| Crystal | Theory | Mass density [g/cm³] |
|---|---|---|
| amorphous Ge35Sb23As6Se36 | an ML model of a learned potential | 5.06 |